These calculated values have been blurred a little, so none is exact.

The approximate DFT (r2SCAN) functional places the (+2/0) transition level above the valence band for F on the O site next to interstitial H in wurtzite BeO at 3.42 eV.
The approximate DFT (r2SCAN) functional places the (+1/0) donor level above the valence band for Mg on the Si site next to interstitial Li in α-quartz SiO2 at about -0.02 eV.
Within the approximate HSE06 with spin–orbit coupling approximation, the segregation energy with respect to a bulk site for Sb for Si in the film (site 1, with 3 Ti and 2 Si as neighbours) at a contact of amorphous Ti0.50Si0.50 on Si, sample 7 takes the value -1.19 eV.
According to approximate DFT (r2SCAN), the upper-bound estimate of the three-dimensional migration energy barrier for interstitial Ni (Ni_{i}) diffusion in rhombohedral YOF (q=0) equals 1.1 eV.
With exchange and correlation described by approximate PBE0, the (0/-1) acceptor level above the valence band for F on the O site next to Zn on the Sn site in cassiterite (SnO2) is 1.50 eV.
The approximate r2SCAN (Ansatz, relaxing) prediction for the GB segregation energy E_seg per defect of a (20-21) grain boundary in ruthenium doped interstitially with sulfur at position 1 is about -1.51 eV.
